Machine-learning estimates, not calculations

tetragonal YSi₂(001)/As(0001) by ML-predicted r2SCAN+rVV10 => work of separation 0.6 J/m²
FePt(001)/TmMg(100) by ML-predicted r2SCAN+rVV10 => work of separation 4 J/m²
LaGaO₃(010)/Pb(001) interface by ML-predicted r2SCAN+rVV10 (remark: this method failed a lab check: a work of adhesion's change between two substrates) => work of separation 1.2 J/m²
PaIr₃(100)/YB₆(110) by ML-predicted r2SCAN+rVV10 => work of separation 4.9 J/m²
TiSi(001)/Ti(0001) interface by ML-predicted r2SCAN+rVV10 (remark: this method has passed no lab check, and failed one on pairs that react) => work of separation 4.2 J/m²
Cd(10-11)/LiZn(100) by ML-predicted r2SCAN+rVV10 => work of separation 1.9 J/m²
Ta(110)/NbPd₃(101) by ML-predicted r2SCAN+rVV10 => work of separation 4.5 J/m²
I4/mmm In(101) on F-43m InAs(111)A by ML-predicted r2SCAN+rVV10 (remark: this method failed a lab check: work of separation) => work of separation 1 J/m²
MoB₂(10-11)/Ti₅Si₃(10-11) by ML-predicted r2SCAN+rVV10 => work of separation 4.6 J/m²
Co₂B(101)/TiSi₂(001) [Fddd] by ML-predicted r2SCAN+rVV10 => work of separation 4.1 J/m²
La₂O₂Te(101)/CaCO₃(10-14) by ML-predicted r2SCAN+rVV10 => work of separation 0.7 J/m²
P2/c InTaO4(11-1) on P21/c TaON(111) by ML-predicted r2SCAN+rVV10 => work of separation 2.6 J/m²
Ga(010) on TaN(10−11) (ε-TaN structure) by ML-predicted r2SCAN+rVV10 (remark: this method has passed no lab check, and failed one on pairs that react) => work of separation 2.2 J/m²
BiNbO₄(100)/ScAlN₂(100) [wurtzite (11-20)] by ML-predicted r2SCAN+rVV10 => work of separation 2.5 J/m²
hexagonal Co(0001)/Nb₂₁S₈(100) by ML-predicted r2SCAN+rVV10 => work of separation 3.6 J/m²
P42/mnm TaO2(110) on Pm-3m VIr3(111) by ML-predicted r2SCAN+rVV10 => work of separation 2.3 J/m²